Estimated by a model fitted to DFT

surrogate HSE06 gives zirconium-site magnesium next to interstitial chromium in HfZrO4 (hafnium zirconate) (Pc, #7) (ordered alloy structure) (remark: shallow levels aren't counted) a (-2/-1) defect level above the top of the valence band of 4.32 eV.

ML-estimated HSE06 gives Be on Ca's site next to interstitial Be in CaF2 (Fm-3m) (remark: shallow levels aren't counted) a (0/+2) defect level above the top of the valence band of 6.23 eV.

estimated HSE06 predicts that nitrogen-site chlorine next to interstitial hydrogen in wurtzite aluminium nitride (remark: shallow levels aren't counted) has a (-1/+1) defect level above the top of the valence band of 5.39 eV.

ML-HSE06 predicts that indium-site manganese next to indium-site yttrium in cubic diindium trioxide (remark: shallow levels aren't counted) has a (0/+1) defect level above the top of the valence band of 1.48 eV.

ML-predicted HSE06 gives zinc-site cadmium next to interstitial nitrogen in wurtzite zinc monoxide (remark: shallow levels aren't counted) a (-1/0) defect level above the top of the valence band of 1.87 eV.

ML-estimated HSE06 gives titanium-site hafnium next to oxygen-site nitrogen in rutile titanium(IV) oxide (remark: shallow levels aren't counted) a (-1/+4) defect level above the top of the valence band of 1.55 eV.

ML-estimated HSE06 gives yttrium-site hafnium next to oxygen-site tellurium in C-type yttrium sesquioxide (remark: shallow levels aren't counted) a (0/+1) defect level above the top of the valence band of 4.91 eV.

estimated HSE06 predicts that Li on W's site next to Ti on W's site in 2H-WS2 (P63/mmc) (remark: shallow levels aren't counted) has a (-2/-1) defect level above the top of the valence band of 0.75 eV.

ML-estimated HSE06 gives a substitutional aluminum impurity next to a substitutional palladium impurity in diamond cubic elemental silicon (remark: shallow levels aren't counted) a (-1/0) defect level above the top of the valence band of 0.69 eV.

surrogate HSE06 predicts that Hf on Si's site next to interstitial Li in beta-Si3N4 (P63/m) (remark: shallow levels aren't counted) has a (-2/-1) defect level above the top of the valence band of 5.55 eV.

ML-HSE06 predicts that lanthanum-site boron next to lanthanum-site tungsten in hexagonal lanthanum sesquioxide (remark: shallow levels aren't counted) has a (+2/+3) defect level above the top of the valence band of 2.82 eV.

ML-predicted HSE06 predicts that interstitial sodium next to interstitial sodium in α-quartz silicon(IV) oxide (remark: shallow levels aren't counted) has a (0/+2) defect level above the top of the valence band of 5.13 eV.